Predictions of a model fitted to DFT (not calculations):

With ML-r2SCAN, we obtain for YGe on GaN(0001) an interface energy of 0.99 J/m².